These calculated values have been blurred a little, so none is exact.

Note that the approximate r²SCAN partitioning energy (bulk Ge minus bulk Si) for Te replacing Ge or Si at the interface between Ge and the Si(110) substrate (sheet concentration of 1.59×10¹⁴ atoms/cm²) is -0.26 eV.
For silicon contacted by amorphous Ti₀.₅₀Si₀.₅₀ (wide sample 6) with As in place of Si at site 6 of plane 4 (4 neighboring Si atoms), we find the approximate r²SCAN (VASP, relaxed) electron injection barrier shift to be -0.65 eV.
With approximate HSE06, the E_bind (neutral defects, energy released on pairing) for nitrogen on the boron site adjacent to nitrogen on the boron site in h-BN is about -0.39 eV.
In the case of carbon substituted for arsenic or phosphorus at the interface between In₀.₅Ga₀.₅As and the InP(001) substrate (sheet concentration of 1.43×10¹⁴ atoms/cm²), the energy at the P site in bulk InP relative to the main interface site from approximate r²SCAN is about 0.2 eV.
